A machine-learned model estimated all of the following values to approximate the stated functional; they are not calculations or measurements. Some random noise has been added.

Within the ML-predicted HSE06 approximation, the binding energy of the complex (positive means attraction) for neutral pair from neutral constituents for Hf on N's site next to Ni on Si's site in Si2N2O (Cmc21) takes the value 5.6 eV.
Turning to Al on Ge's site next to Na on Si's site in zinc-blende SiGe (F-43m, an ordered alloy), the ML-predicted HSE06 binding energy (positive if they attract) (between neutral defects) amounts to about 0.90 eV.
The best-site segregation energy (interface minus semiconductor interior) for an extra zinc atom between lattice sites at the boundary between SiGe (110) and a film of Ca (fcc) (remark: an idealized interface), according to ML-predicted r2SCAN, is about -1.96 eV.
The dopant segregation energy (best interface site relative to the semiconductor interior, negative if the interface is preferred) for substitutional aluminum placed at the NbNi3-on-Si (111) interface (remark: an idealized interface), according to ML-predicted r2SCAN, is about -1.0 eV.
According to ML-predicted HSE06, the association energy (positive if bound) for neutral defects for Br on Si's site next to Sr on Si's site in zinc-blende SiGe (F-43m, an ordered alloy) equals 1.9 eV.
The ML-predicted HSE06 number for the binding energy (positive if they attract) (between neutral defects) of In on Ge's site next to interstitial Ru in diamond-cubic Ge (Fd-3m) is 1.0 eV.
This section concerns the Ag (001)/Ta2B (101) (CuAl2 type) interface with an amount of carbon equivalent to 3/4 ML (remark: not checked against measurements), whose work of separation (relaxed separated slabs minus the joined interface, per unit area, with the impurity on its preferred side) in ML-predicted r2SCAN is about 1.4 J/m^2.
In the ML-predicted r²SCAN+rVV10 description of a layer of Pb (111) on a substrate of B-terminated TaB2 (0001) (aluminium diboride type) with an amount of fluorine equivalent to 0.86 ML sandwiched between them (remark: this method has passed no lab check, and failed one on pairs that react), the work of adhesion (energy per area to part the interface into relaxed surfaces, leaving the impurity where the energy is lower) is about 0.9 J/m^2.
For an extra zirconium atom between lattice sites added to a monovacancy with one Se substituted in its first shell in α-Ge, ML-predicted HSE06 gives the trap binding energy (last interstitial only, all species neutral, positive if trapped) as about 2.67 eV.
Q: What is the ML-predicted HSE06 E_bind (positive if bound) for neutral pair from neutral constituents for a defect pair of Cu in an interstitial position and a substitutional O impurity in α-germanium? A: 1.61 eV.
Density functional theory with ML-predicted HSE06 puts the binding energy of the complex for neutral pair from neutral constituents (energy cost of separating the pair) for a substitutional copper atom paired with the chromium interstitial (Cu_Si–Cr_i) in diamond cubic Si at about 2.3 eV.
The ML-predicted HSE06 E_bind (positive means attraction) for neutral defects for a nearest-neighbor Ru_i–La_Zr pair in zircon (ZrSiO4) is about 5.5 eV.
